Neural-network predictions for possibly hypothetical materials (not first-principles results)

compound & method & remark & VBM of the first layer relative to the second layer [eV] \\
\hline
Ga$_{0.25}$In$_{0.75}$As/In$_{0.6875}$Al$_{0.3125}$As$_{0.6875}$Sb$_{0.3125}$ interface (substrate: InP(001)) & ML-HSE06 + spin-orbit coupling & this method failed a lab check & -0.3 \\
In$_{0.125}$Ga$_{0.875}$As$_{0.625}$Sb$_{0.375}$/Al$_{0.75}$In$_{0.25}$As interface (substrate: GaAs(001)) & ML-HSE06 + spin-orbit coupling & this method failed a lab check & 0.9 \\
Si/Ge$_{0.84375}$Si$_{0.15625}$ interface (substrate: Si(110)) & ML-HSE06 + spin-orbit coupling & this method failed a lab check & -0.9 \\
Ga$_{0.8125}$In$_{0.1875}$N/Ga$_{0.875}$In$_{0.125}$N interface (substrate: ZnO(10−10)) & ML-HSE06 + spin-orbit coupling & this method failed a lab check & 0.0 \\
Ge$_{0.78125}$Si$_{0.21875}$/Si$_{0.40625}$Ge$_{0.53125}$Sn$_{0.0625}$ interface (substrate: Si$_{0.5}$Ge$_{0.5}$(001)) & ML-HSE06 + spin-orbit coupling & this method failed a lab check & 0.0 \\
GaAs/Al0.8125Ga0.1875As0.125P0.875 on InP(001) & ML-HSE06 + spin-orbit coupling & this method failed a lab check & 0.6 \\
GaP/Al$_{0.75}$In$_{0.25}$As interface (substrate: GaSb(001)) & ML-HSE06 + spin-orbit coupling & this method failed a lab check & 0.3 \\
Ga$_{0.9375}$In$_{0.0625}$P/Ga$_{0.5625}$Al$_{0.4375}$As interface (substrate: Al$_{0.4375}$Ga$_{0.5625}$As(001)) & ML-HSE06 + spin-orbit coupling & this method failed a lab check & 0.0 \\